{"compound": "elemental antimony", "space_group": "Cmce", "system": "dilute substitutional boron impurity", "method": "ML-r2SCAN+rVV10", "heat of solution ΔH_sol from the pure element [eV]": 2.0}
{"compound": "aluminium", "space_group": "P63/mmc", "system": "gallium dissolved at low concentration", "method": "ML-r²SCAN", "heat of solution ΔH_sol from the pure element [eV]": 0.4}
{"compound": "Cr", "space_group": "I-43m", "system": "dilute Ru solute", "method": "ML-r²SCAN", "heat of solution ΔH_sol from the pure element [eV]": 0.1}
{"compound": "vanadium metal", "space_group": "P63/mmc", "system": "strontium dissolved at low concentration", "method": "ML-r²SCAN", "heat of solution ΔH_sol from the pure element [eV]": 4.6}
{"compound": "Ni", "space_group": "P63/mmc", "system": "dilute Mn solute", "method": "ML-r²SCAN", "heat of solution ΔH_sol from the pure element [eV]": -0.5}
{"compound": "titanium", "space_group": "P63/mmc", "system": "nickel dissolved at low concentration", "method": "ML-r²SCAN", "heat of solution ΔH_sol from the pure element [eV]": 0.3}
{"compound": "Ir", "space_group": "R-3m", "system": "dilute Sb solute", "method": "ML-r2SCAN+rVV10", "heat of solution ΔH_sol from the pure element [eV]": 1.4}
{"compound": "hafnium metal", "space_group": "Im-3m", "system": "copper dissolved at low concentration", "method": "ML-r²SCAN", "heat of solution ΔH_sol from the pure element [eV]": 0.5}
{"compound": "face-centered tetragonal indium metal", "system": "silver dissolved at low concentration", "method": "ML-r²SCAN", "heat of solution ΔH_sol from the pure element [eV]": 0.3}
{"compound": "magnesium metal", "space_group": "Fm-3m", "system": "platinum dissolved at low concentration", "method": "ML-r²SCAN", "heat of solution ΔH_sol from the pure element [eV]": -1.9}
{"compound": "P", "space_group": "Cmce", "system": "dilute Mo solute", "method": "ML-r2SCAN+rVV10", "heat of solution ΔH_sol from the pure element [eV]": 0.9}
{"compound": "strontium", "space_group": "Im-3m", "system": "selenium dissolved at low concentration", "method": "ML-r²SCAN", "heat of solution ΔH_sol from the pure element [eV]": -2.7}
{"compound": "copper", "system": "tin dissolved at low concentration", "method": "ML-r²SCAN", "heat of solution ΔH_sol from the pure element [eV]": 0.5}
{"compound": "platinum", "system": "aluminum dissolved at low concentration", "method": "ML-r²SCAN", "heat of solution ΔH_sol from the pure element [eV]": -3.0}